Estimates, from a fitted model

CaO3Pb possesses an ML-estimated modulus of rigidity of 59 GPa.